Estimates from a network trained on simulations for possibly hypothetical materials (not calculations):

crystal, symmetry, method, me* in the ab plane [mₑ]
Be4 Hg1 S5, R3m, ML-DFT (r2SCAN), 0.4
F1 La1 S2 Sr1, P4/nmm, ML-DFT (r2SCAN), 0.3
Cs1 O3 Rb1 Zn2, P3̄, ML-DFT (r2SCAN), 0.3
Co1 Li7 N4, P4₂/nmc, ML-DFT (r2SCAN), 2.9
C₇H₃N₂AgO₆, P3₁21, ML-r2SCAN+rVV10, 7
In1 Nb3 O24 P6, R3, ML-r2SCAN+U, 8
Cu1 K2 Li3 Sb2, R3̄m, ML-r2SCAN+rVV10, 0.4
Mo1 P4 Rb6, P6₃mc, ML-r2SCAN+rVV10, 2.3
La2 O7 W1, I4/mcm, ML-r2SCAN+rVV10, 2.1
Ag1 O2 Y1, P4̄2₁m, ML-DFT (r2SCAN), 0.6
Ac2 F4 S1, P4₂/mnm, ML-DFT (r2SCAN), 0.7
LaSmFe2O8, I-4m2, ML-r2SCAN+U, 3
Cl8 K3 Pb1 Rb3, R3̄m, ML-r2SCAN+U+rVV10, 0.9
Ag1 Ga5 Se8, P4̄2m, ML-r2SCAN+rVV10, 0.17
huntite-type SmGa₃(BO₃)₄, -, ML-r2SCAN+U, 0.9
Ag1 Al2 Au1 S4, I4̄2m, ML-DFT (r2SCAN), 0.21
FrTcO4, P4/mmm, ML-DFT (r2SCAN), 2.5
B1 Cd1 Ga1 O4, I4̄, ML-DFT (r2SCAN), 0.4
Ga2 Mg1 S4, R3m, ML-DFT (r2SCAN), 0.21
Mg1 Na2 O4 Zr1, I4̄m2, ML-DFT (r2SCAN), 0.5
Mg1 Ni1 O6 Zr2, R3, ML-r2SCAN+U, 13
Li2 Mg1 Mn2 O6, R3̄, ML-r2SCAN+U, 3
Ba1 K1 Pa1 Se4, I4mm, ML-r2SCAN+rVV10, 4
As1 K4 Rb2 Sb1, P6̄m2, ML-r2SCAN+rVV10, 0.18